Properties predicted by machine learning for known or invented materials (not simulated directly)

P63/mmc AgCoO2(0001) on P3121 GaPO4(10-12), fit 3 by ML-r2SCAN+rVV10 (remark: this method failed a lab check) => work of separation 1.60 J/m²